Estimates, from a fitted model

Sample: NbO7RbTe2. Known ML-estimated band gap: 4.71 electronvolts.